Surrogate-model predictions

Compound	Theory	Ideal work of separation (W_sep) [J m⁻²]
hexagonal yttrium disilicide (11-20) grown on yttrium tetraboride (100)	surrogate r2SCAN+rVV10	2.93